Estimates, from a fitted model

# ML-estimated total thermal conductivity [W m⁻¹ K⁻¹]; ML-estimated volume per atom [Å³]; ML-estimated Debye temperature θ_D [K]; ML-estimated incompressibility [gigapascals]; ML-estimated formation enthalpy [eV per atom]
Ti5.95Pd0.034Ni0.816Te2.2 | 3.8 17.91 328 111 -0.55
Ag2CaS4Sn | 0.65 23.1 189 42.2 -0.83
Br7N | 1.0 30.8 114 9.2 0.15
AsLi3MgNaP | 2.5 18.62 441 36.8 -0.78
OS | 4.3 19.49 205 9.1 -0.85
Er4Al8La | 13 21.4 353 80 -0.51
In1.94Sn0.06O3 | 8 12.85 418 177 -1.90
Br6Cs4Fe | 0.56 39.2 123 13.9 -1.73
CeNb2Br2O8 | 1.7 16.63 298 50.1 -2.42
Br9K3Tb2 | 0.62 34.0 142 15.6 -2.13
Fe5KO8 | 5.6 11.91 499 146 -1.76
Tl3SbI6 [P42/m] | 0.34 40.6 99.8 15.0 -0.50
I3OP [Pna21] | 0.75 35.0 114 9.4 -0.61
HgNaS2 | 1.1 23.4 179 26.3 -0.66
Br6CeLi3 | 0.76 26.2 191 22.4 -1.98
Be0.03Mg0.97SiN2Yb0.02O0.03 | 16 10.67 874 183 -1.42
Fe11Ge10 | 3.2 12.91 394 139 -0.11
CeCsSSe | 1.1 33.7 191 35.3 -2.09
Cu3NbS1.6Se2.4 | 2.7 21.5 261 41.6 -0.63
GaTlS3 | 0.9 24.7 199 28.1 -0.58
SrGa2S4 [Fddd] | 2.2 23.6 290 41.7 -1.39
Li2O3S2 | 2.4 14.12 368 33.4 -1.67
Ca3P2 | 3.9 27.0 364 48.4 -1.28
Ca2.958Mn0.003Fe0.095V0.004Ga1.94Si3O12 | 5.8 10.78 710 161 -3.11
RhS4V | 9 17.38 321 59 -0.75
CdGa4P4S | 11 21.1 371 80 -0.58
Ho1.97Ni0.03O3 | 7.5 14.72 395 153 -3.89
CEuS3 | 1.6 21.9 241 35.0 -1.05
B3FeMg4O10 | 6.3 9.38 714 146 -2.79
BaCsF3 | 1.5 23.5 220 36.6 -3.64
Li0.85Ag0.15InSe2 | 2.2 25.1 211 35.4 -0.88
PdS3F | 4.0 19.80 202 18.5 -0.54